Note: every value here is a machine-learned estimate of the named method's result; none was calculated or measured. Some random noise has been added.

The relaxed separation energy per unit area for a film of In(101) on Ti-ended Ti5Si3(0001) (Mn5Si3 structure) with C at a dose of 1.1e15 cm^-2 at the interface (remark: this method has passed no lab check, and failed one on pairs that react), according to ML-r2SCAN+rVV10, is 1.2 J/m2.
The ML-r2SCAN number for the relaxed work of separation (cost per unit area of detaching the film, with the impurity on the more favourable face) of fluorite-type CeO2(111) covered first with 11.4 atoms/nm² of C and then with Sn(100) (remark: not checked against measurements) is 0.7 J/m2.
For TiN(001) in contact with ζ-Fe2N-type Mo2C(111) across an interface containing 1/3 ML of S (remark: not checked against measurements), ML-r2SCAN gives the interfacial work of separation as about 0.8 J/m2.
For the relaxed adhesion energy (work per area to split the interface, minimized over which surface keeps the impurity) for the Co(0001)-on-corundum-type In2O3(11-20) interface carrying Al at an areal density of 3.6 nm^-2 (remark: not checked against measurements), the ML-r2SCAN value is 1.6 J/m².
The ML-r2SCAN functional places the relaxed work of adhesion for Au(001)/ζ-Fe2N-type W2C(101) with N at a coverage of 1/2 ML between film and substrate (remark: not checked against measurements) at about 0.85 J/m².
